ML estimates for known or invented materials (not first-principles results)

the CuBr homobilayer was studied in ML-r2SCAN+rVV10 (remark: this method failed a lab check), where its work of separation equals 0.279 J/m². Within ML-r2SCAN+rVV10, bilayer MgLu2S4 (space group 186) (remark: this method failed a lab check) is found to have a work of separation of 0.329 J/m². the ZnSeO3(H2O) homobilayer was studied in ML-r2SCAN+rVV10 (remark: this method failed a lab check), where its work of separation equals 0.267 J/m². Within ML-r2SCAN+rVV10, bilayer BaThBr6 (remark: this method failed a lab check) is found to have a work of separation of 0.374 J/m². the YBr3 homobilayer was studied in ML-r2SCAN+rVV10 (remark: this method failed a lab check), where its work of separation equals 0.160 J/m². Within ML-r2SCAN+rVV10, bilayer MoZnTeO6 (remark: this method failed a lab check) is found to have a work of separation of 0.539 J/m². Within ML-r2SCAN+rVV10, bilayer In2Se5 (space group 15) (remark: this method failed a lab check) is found to have a work of separation of 0.317 J/m². Within ML-r2SCAN+rVV10, bilayer TaRuTe4 (remark: this method failed a lab check) is found to have a work of separation of 0.365 J/m².